Compound & Method & Remark & VBO (K0.5Ag0.5SbO3 − KTaO3) [eV] \\
\hline
K0.5Ag0.5SbO3/KTaO3 grown on LaScO3(001) & an ML model of a dielectric-dependent hybrid+SOC & this method failed a lab check & 0.49 \\